Surrogate-model predictions

Compound & Functional & Remark & Result \\
\hline
Fm-3m scandium dodecaboride (110) on top of R-3c ferric oxide (01-12) & estimated r2SCAN+rVV10 & this method failed a lab check: work of separation & work of separation per unit area 2.59 J m-2 \\
I-42d silver gallium telluride (101) on top of I4/mmm Ba4As2O(110) & estimated r2SCAN+rVV10 & - & work of separation per unit area 0.89 J m-2 \\
I4/mmm tungsten disilicide (110) on top of Cmc2_1 strontium pyroniobate (010) & estimated r2SCAN+rVV10 & this method failed a lab check: work of separation & work of separation per unit area 1.06 J m-2 \\
rhenium(0001)/rhodium silicide (001) interface & estimated r2SCAN+rVV10 & this method has passed no lab check, and failed one on pairs that react & interface separation energy 4.02 J m-2 \\
Pm-3m LaPd3(100) on top of Pm-3m TiRu(100) & estimated r2SCAN+rVV10 & - & work of separation per unit area 5.21 J m-2 \\
Pm-3m YMg(111) on top of Fd-3m LaPt2(111) & estimated r2SCAN+rVV10 & - & work of separation per unit area 3.19 J m-2 \\
Fm-3m gadolinium antimonide (100) on top of Pm-3m LaMg(100) & estimated r2SCAN+rVV10 & - & work of separation per unit area 1.88 J m-2 \\
Im-3m niobium(110) on top of I-42m silver zinc tin sulfide (103) & estimated r2SCAN+rVV10 & this method failed a lab check: work of separation & work of separation per unit area 3.06 J m-2 \\